Machine-learning estimates, not calculations

ML-estimated r2SCAN+rVV10 gives the Mo2N(001)/ErSb(100) interface an interface separation energy of 2.76 J/m².

ML-estimated r2SCAN+rVV10 predicts that P63mc CdSe(10-10) on I4/mmm RbAgO(110) has an interface separation energy of 0.41 J/m².

ML-estimated r2SCAN+rVV10 predicts that the WTe2(001)/Mo2GaC(0001) interface has an interface separation energy of 1.9 J/m².

ML-estimated r2SCAN+rVV10 gives I4/mcm Ta2B(001) on P4/nmm NdOBr(001) (remark: this method failed a lab check: work of separation) an interface separation energy of 0.71 J/m².

ML-estimated r2SCAN+rVV10 predicts that the Ni(110)/Sr3SiO(100) interface (remark: this method failed a lab check: work of separation) has an interface separation energy of 1.98 J/m².

ML-estimated r2SCAN+rVV10 predicts that the Mo3Ge(111)/V2O5(001) interface (remark: this method failed a lab check: work of separation) has an interface separation energy of 3.03 J/m².

ML-estimated r2SCAN+rVV10 gives the Nb2GaC(0001)/TiSb2(101) interface an interface separation energy of 3.52 J/m².

ML-estimated r2SCAN+rVV10 predicts that Fdd2 Ag2O3(010) on P21/c TaON(100) has an interface separation energy of 1.91 J/m².

ML-estimated r2SCAN+rVV10 predicts that the Nb3Te(111)/AuSn(0001) interface has an interface separation energy of 3.36 J/m².

ML-estimated r2SCAN+rVV10 predicts that the HoS(100)/CoGe(110) interface has an interface separation energy of 1.88 J/m².

ML-estimated r2SCAN+rVV10 predicts that the Sm(0001)/ScAlCO(01-12) interface (remark: this method failed a lab check: work of separation) has an interface separation energy of 1.8 J/m².

ML-estimated r2SCAN+rVV10 predicts that C2/m Ni3Sn4(20-1) on Fm-3m Pb(111) has an interface separation energy of 1.61 J/m².